Surrogate-model predictions

At the ML-estimated hybrid DFT (HSE06) level, interstitial Fe paired with interstitial H in β-silicon carbide shows a binding energy E$_{b}$ (positive means attraction) for neutral defects of 2.05 eV.

According to estimated hybrid DFT (HSE06), an Y-for-Hf substitution paired with interstitial N in monoclinic hafnia [P2$_{1}$/c, no. 14] has a binding energy E$_{b}$ (positive means attraction) for neutral defects of 2.6 eV.

At the ML-hybrid DFT (HSE06) level, a Zn-for-Si substitution paired with interstitial N in alpha-quartz silica shows a binding energy E$_{b}$ (positive means attraction) for $\mathrm{Zn_{Si}}$ (q = 0) + $\mathrm{N_{i}}$ (q = +1) ⇌ ($\mathrm{Zn_{Si}}$–$\mathrm{N_{i}}$) (q = +1) of 3.23 eV.

According to ML-estimated hybrid DFT (HSE06), a S substitutional paired with interstitial Fe in diamond cubic silicon has a binding energy E$_{b}$ (positive means attraction) for $\mathrm{S_{Si}}$ (q = 0) + $\mathrm{Fe_{i}}$ (q = 0) ⇌ ($\mathrm{S_{Si}}$–$\mathrm{Fe_{i}}$) (q = 0) of 0.96 eV.

According to ML-estimated hybrid DFT (HSE06), an As-for-In substitution paired with an O interstitial in bixbyite indium(III) oxide [Ia$\bar{3}$, no. 206] has a binding energy E$_{b}$ (positive means attraction) for $\mathrm{As_{In}}$ (q = +2) + $\mathrm{O_{i}}$ (q = 0) ⇌ ($\mathrm{As_{In}}$–$\mathrm{O_{i}}$) (q = +2) of 0.59 eV.

According to ML-predicted hybrid DFT (HSE06), Si on Al's site next to interstitial Na in θ-Al2O3 [C2/m] has a binding energy E$_{b}$ (positive means attraction) for $\mathrm{Si_{Al}}$ (q = -1) + $\mathrm{Na_{i}}$ (q = +1) ⇌ ($\mathrm{Si_{Al}}$–$\mathrm{Na_{i}}$) (q = 0) of 1.37 eV.

According to surrogate hybrid DFT (HSE06), In on Ga's site next to La on Ga's site in β-Ga2O3 [C2/m] has a binding energy E$_{b}$ (positive means attraction) for $\mathrm{In_{Ga}}$ (q = 0) + $\mathrm{La_{Ga}}$ (q = +1) ⇌ ($\mathrm{In_{Ga}}$–$\mathrm{La_{Ga}}$) (q = +1) of 0.01 eV.

At the ML-predicted hybrid DFT (HSE06) level, interstitial K next to interstitial vanadium (V, which isn't a vacancy) in diamond-cubic Ge [Fd-3m] shows a binding energy E$_{b}$ (positive means attraction) for Fermi level at the valence band maximum of -0.21 eV.

At the ML-predicted hybrid DFT (HSE06) level, a Mn-for-Zr substitution paired with interstitial Fe in monoclinic zirconium dioxide shows a binding energy E$_{b}$ (positive means attraction) for $\mathrm{Mn_{Zr}}$ (q = +2) + $\mathrm{Fe_{i}}$ (q = +3) ⇌ ($\mathrm{Mn_{Zr}}$–$\mathrm{Fe_{i}}$) (q = +5) of -0.67 eV.

According to estimated hybrid DFT (HSE06), an As-for-In substitution paired with interstitial C in ZB indium phosphide has a binding energy E$_{b}$ (positive means attraction) for neutral defects of 1.53 eV.

According to ML-hybrid DFT (HSE06), a Cl substitutional paired with an O substitutional in cubic diamond (carbon) has a binding energy E$_{b}$ (positive means attraction) for $\mathrm{Cl_{C}}$ (q = 0) + $\mathrm{O_{C}}$ (q = -1) ⇌ ($\mathrm{Cl_{C}}$–$\mathrm{O_{C}}$) (q = -1) of 6.42 eV.

According to surrogate hybrid DFT (HSE06), P on La's site next to interstitial Fe in hexagonal La2O3 [P-3m1] has a binding energy E$_{b}$ (positive means attraction) for $\mathrm{P_{La}}$ (q = -3) + $\mathrm{Fe_{i}}$ (q = 0) ⇌ ($\mathrm{P_{La}}$–$\mathrm{Fe_{i}}$) (q = -3) of 1.33 eV.

At the ML-hybrid DFT (HSE06) level, a Be-for-Ga substitution paired with a Zr-for-Ga substitution in CuAu-type GaInAs$_{2}$ (an ordered alloy) shows a binding energy E$_{b}$ (positive means attraction) for Fermi level at the conduction band minimum of 0.3 eV.